Learned estimates of DFT results:

Calculations on K₃Ni₂O₄ [Cmcm] with ML-r2SCAN+U yield a shear elastic modulus of 19.9 GPa.

With ML-r2SCAN+U, we obtain for MnSi(BO₃)₂ [R-3] (temp. 300 K) an isotopically pure lattice thermal conductivity of 15.2 W m⁻¹ K⁻¹.